Machine-learning estimates, not calculations

monoclinic Ga2O3, nearest-neighbor pair of interstitial Ni and a N atom occupying an O site; ML-estimated HSE06; binding energy of the pair in charge state +3 -0.4 eV
wurtzite AlN, Ag-on-Al substitution adjacent to Zn occupying one Al site; ML-HSE06; binding energy (positive if they attract) (Ag_Al(0) + Zn_Al(-1) → Ag_Al–Zn_Al(-1)) 0.27 eV
baddeleyite-type HfO2, complex of a Ba_Hf substitution and a K_Hf substitution; ML-HSE06; stabilization energy of the pair in Ba_Hf(-2) + K_Hf(-1) → Ba_Hf–K_Hf(-3) 1.1 eV
HfZrO4 [Pc], one Ti atom in place of a host Hf atom directly beside B occupying one Hf site, an ordered alloy; ML-estimated HSE06; complex binding energy for total charge +3 0.36 eV
bixbyite In2O3, B_In-Ge_In complex; ML-estimated HSE06; binding energy in the neutral charge state 0.17 eV
C [Fd-3m], Na atom at an interstitial site beside B at a C site; ML-HSE06; binding energy, neutral complex from neutral partners 6.55 eV
3C-SiC, P_Si substitutional defect adjacent to Ga at a site normally held by Si; surrogate HSE06; binding energy with the Fermi level at the conduction band's bottom 0.51 eV
zinc-blende GaAs, extra Co atom between lattice sites next to an empty Ga lattice site; ML-estimated HSE06; binding energy in the neutral charge state 2.04 eV
silicon, Au on Si's site next to Sn on Si's site; ML-estimated HSE06; binding energy associated with Au_Si(-1) + Sn_Si(0) → Au_Si–Sn_Si(-1) 0.23 eV
zinc-blende CdTe, 1NN complex of one Mn atom in an interstitial position with As on the Te sublattice; surrogate HSE06; complex binding energy, As_Te(-1) + Mn_i(+1) → As_Te–Mn_i(0) 0.7 eV
cubic Y2O3 [Ia-3], Al at a site normally held by Y and Li substituting for Y side by side; surrogate HSE06; binding energy of the neutral pair 1.22 eV
In0.5Ga0.5As, with In and Ga in alternate (001) planes (the real alloy is mostly random), Hf on In's site next to interstitial H; ML-estimated HSE06; binding energy (attraction positive) for Hf_In(+1) + H_i(+1) → Hf_In–H_i(+2) -0.24 eV
α-Al2O3 [R-3c], Cl_O substitution paired with germanium substituting for aluminum; surrogate HSE06; energy lowering upon pairing, Cl_O(+1) + Ge_Al(+1) → Cl_O–Ge_Al(+2) -0.36 eV
wurtzite ZnO, interstitial chlorine beside tellurium substituting for oxygen; ML-estimated HSE06; complex binding energy with E_F at mid-gap 0.19 eV
Cu2O [Pn-3m], Cl_i-Li_i complex; ML-predicted HSE06; binding energy evaluated at the conduction band's bottom 0.63 eV
zinc-blende SiGe [F-43m], K_i defect next to an interstitial Ge atom, an ordered alloy; estimated HSE06; pair binding energy (Ge_i(0) + K_i(+1) → Ge_i–K_i(+1)) 0.41 eV
wurtzite GaN, substitutional Zn on the Ga site directly beside Y on the Ga sublattice; ML-predicted HSE06; binding energy (Fermi level at mid-gap) 0.05 eV
α-quartz SiO2, P on Si's site next to interstitial K; estimated HSE06; binding energy (positive if they attract) (between neutral defects) 3.98 eV
zinc-blende InP [F-43m], complex of aluminum replacing an indium atom and a H_i interstitial; estimated HSE06; energy released by the reaction Al_In(0) + H_i(-1) → Al_In–H_i(-1) 0.21 eV
hexagonal BN, S replacing a N atom paired with a Fe atom at an interstitial site; ML-predicted HSE06; binding energy for E_F pinned at the valence band's top -2.06 eV
periclase (MgO), Y on Mg's site next to interstitial N; estimated HSE06; binding energy, neutral complex from neutral partners 4.19 eV
zinc-blende ZnS [F-43m], H interstitial directly beside a single I atom replacing S; ML-predicted HSE06; neutral-state association energy 2.58 eV
tetragonal rutile SnO2, substitutional Ni on the Sn site next to a single Si atom replacing Sn; surrogate HSE06; energy gain upon Ni_Sn(-1) + Si_Sn(0) → Ni_Sn–Si_Sn(-1) 0.35 eV
tetragonal SnO, nearest-neighbor pair of Sb in place of one Sn atom and Mg replacing a Sn atom; ML-predicted HSE06; binding energy of the neutral pair 0.21 eV